Machine-learning estimates for known or invented materials (not first-principles results).

| Crystal | Functional | Hole barrier from the film into the substrate [eV] |
|---|---|---|
| InGaP2(100) [P-4m2] [zincblende (110)]/CdGeAs2(101) [I-42d] interface | ML-r2SCAN+rVV10 with HSE06 band edges | -0.42 |
| WS2(0001) [P63/mmc]/CaTiO3(001) [Pnma] interface | ML-r2SCAN+rVV10 with HSE06 band edges | 1.91 |
| YNiSb(100) [F-43m]/MgO(100) [Fm-3m] interface | ML-r2SCAN+rVV10 with HSE06 band edges | 3.71 |
| Cu2ZnSiTe4(001) [I-42m]/YN(100) [Fm-3m] interface, lattice match 2 | ML-r2SCAN+rVV10 with HSE06 band edges | 0.39 |
| Fm-3m LuN(100) on I4/mmm Ba2ZrO4(001) | ML-r2SCAN+rVV10 with HSE06 band edges | 2.70 |
| MgI2(0001) [P-3m1]/BeS(110) [F-43m] interface | ML-r2SCAN+rVV10 with HSE06 band edges | 0.40 |
| R-3c GaF3(11-20) on P42/mnm TiO2(100) | ML-r2SCAN+rVV10 with HSE06 band edges | -3.04 |
| ZnP2(001) [P43212]/MgO(100) [Fm-3m] interface | ML-r2SCAN+rVV10 with HSE06 band edges | 1.98 |